Learned estimates of DFT results for real and hypothetical materials (not first-principles results)

ML-r²SCAN run on Zn8Y2Ba10Si [C2/m], neutral V_Zn center, in the zinc-rich limit finished: formation energy = 0.44 eV
ML-r²SCAN run on ZrGeTe [P4/nmm], neutral V_Ge center, in the germanium-rich limit finished: formation energy = 1.87 eV
ML-r²SCAN run on RhPdTe [P2_1/m], neutral V_Te center, in the tellurium-rich limit finished: formation energy = 2.49 eV
ML-r²SCAN run on NiY [Pnma], neutral V_Ni center, in the nickel-rich limit finished: formation energy = 0.95 eV
ML-r²SCAN run on CuHf3 [P4_2/n], neutral V_Cu center, in the copper-rich limit finished: formation energy = 1.64 eV
ML-r²SCAN run on Ni2Ca3Ge4 [C2/m], neutral V_Ca center, in the calcium-rich limit finished: formation energy = 3.19 eV
ML-r²SCAN run on Nb9Ru7O32 [Fmm2], neutral V_O center, in the oxygen-rich limit finished: formation energy = 4.07 eV
ML-r²SCAN run on Rb4US5 [I4/m], neutral S vacancy, S-rich finished: formation energy = 1.88 eV
ML-r2SCANh run on NaKSeO4 [I-4], neutral V_O center, in the oxygen-rich limit finished: formation energy = 1.54 eV
ML-r²SCAN run on Mn3Se2S4 [Pbca], neutral V_S center, in the sulfur-rich limit finished: formation energy = 1.19 eV
ML-r²SCAN run on Ga3BAs4 [I-42m], neutral V_Ga center, in the gallium-rich limit finished: formation energy = 3.47 eV
ML-r²SCAN run on IrSm2K2O7 [R-3c], neutral V_O center, in the oxygen-rich limit finished: formation energy = 2.81 eV
ML-r²SCAN run on luzonite-type Ga3InN4, neutral V_In center, in the indium-rich limit finished: formation energy = 5.93 eV
ML-r²SCAN run on LiTi2N3 [Immm], neutral N vacancy, N-rich finished: formation energy = 1.66 eV
ML-r²SCAN run on Hf44YB90 [Cmmm], neutral V_B center, in the boron-rich limit finished: formation energy = 0.48 eV
ML-r²SCAN run on Fe4Ti4Si7 [I4/mmm], neutral V_Ti center, in the titanium-rich limit finished: formation energy = 3.03 eV
ML-r²SCAN run on Au4PtLa [P-6m2], neutral V_Pt center, in the platinum-rich limit finished: formation energy = 0.97 eV
ML-r²SCAN run on AlNi5Zn2B2 [P4/mbm], neutral V_Zn center, in the zinc-rich limit finished: formation energy = 1.03 eV
ML-r²SCAN run on Fe3As [Cmcm], neutral V_As center, in the arsenic-rich limit finished: formation energy = 2.08 eV
ML-r²SCAN run on NaRhO2 [R-3m], neutral O vacancy, O-rich finished: formation energy = 3.58 eV
ML-r²SCAN run on olivine-type Ca2GeS4, neutral V_S center, in the sulfur-rich limit finished: formation energy = 2.30 eV
ML-r²SCAN run on Pd2Y2O5 [P4_2/m], neutral V_O center, in the oxygen-rich limit finished: formation energy = 3.44 eV
ML-r²SCAN run on Ba4ZrS6 [R-3c], neutral S vacancy, S-rich finished: formation energy = 4.52 eV
ML-r²SCAN run on Ga2YSi2 [P-3m1], neutral V_Si center, in the silicon-rich limit finished: formation energy = 0.60 eV
ML-r²SCAN run on GaTaLa [Fmmm], neutral V_La center, in the lanthanum-rich limit finished: formation energy = 2.79 eV
ML-r²SCAN run on SnCdCu2TeO3 [Cm], neutral V_Cu center, in the copper-rich limit finished: formation energy = 0.09 eV
ML-r²SCAN run on FrRb5F6 [C2/m], neutral F vacancy, F-rich finished: formation energy = 6.14 eV
ML-r²SCAN run on Zn2SnGeP4 [I-4], neutral P vacancy, P-rich finished: formation energy = 2.10 eV
ML-r²SCAN run on Mn3Zn2Ge5 [Ibam], neutral V_Mn center, in the manganese-rich limit finished: formation energy = 0.88 eV
ML-r²SCAN run on Fe3Y2Si4 [P2_1/c], neutral V_Y center, in the yttrium-rich limit finished: formation energy = 3.64 eV
ML-r²SCAN run on MnTe [P6_3mc], neutral V_Mn center, in the manganese-rich limit finished: formation energy = 2.77 eV
ML-r²SCAN run on Ag2HfO3 [C2/c], neutral O vacancy, O-rich finished: formation energy = 3.53 eV